Task: estimate the ML-r²SCAN result for monoclinic V4Ta2La2Sb5N6 in C2.
Answer: shear modulus 36 GPa

Task: estimate the ML-r²SCAN+rVV10 result for Ti (0001) deposited on B6O (10-11) (remark: this method failed a lab check).
Answer: interface separation energy 5.1 J m⁻²

Task: estimate the ML-HSE06 result for non-crystalline Ge–Te (25 at.% Ge and 75 at.% Te) (remark: a learned potential made the glass).
Answer: predicted band gap (tail states excluded) 1.2 eV

Q: What does ML-HSE06+D3 give for triclinic IrC12As4N12F31 in P1?
A: The formation energy from the elements is -1.2 eV/atom.

Q: What does ML-HSE06 give for monoclinic Zn4Ca3Sr3Sb4As4 in C2/m?
A: The predicted band-gap energy is 0.0 eV.

Task: estimate the ML-r²SCAN result for the (110) surface of tetragonal Pd2YSi2 in I4/mmm.
Answer: electron work function 4.0 eV

Task: estimate the ML-r²SCAN+rVV10 result for the (010) surface of orthorhombic BeHg2S3 in Cmc21 (from the bulk band edges).
Answer: VBM depth below vacuum 6.0 eV

Task: estimate the ML-HSE06 + SOC result for an In0.9375Ga0.0625As0.5P0.5/In0.0625Ga0.9375As0.1875P0.8125 heterostructure, (001) orientation, at the in-plane lattice constant of GaAs (remark: this method failed a lab check).
Answer: conduction band offset Ec(second layer) − Ec(first layer) 0.5 eV

Q: What does ML-r²SCAN with HSE06 band edges give for ErAs on ZnO(0001) (remark: this method failed a lab check; 4f levels left out)?
A: The barrier height ΦBn is -0.7 eV.

Q: What does ML-r²SCAN with HSE06 band edges give for P_i in orthorhombic Si2B11P in Cmc21 (remark: further charges may be stable)?
A: The (0/-) acceptor level above the valence band is 1.8 eV.

Task: estimate the ML-r²SCAN result for AlSi2Ge2AsRu2 in Pc.
Answer: formation energy from the elements -0.3 eV/atom

Q: What does ML-r²SCAN give for Lu3Zn on amorphous ZrO2 with 4.5 O/nm² between them (remark: a learned potential made the glass)?
A: The unrelaxed work of adhesion is 4.8 J m⁻².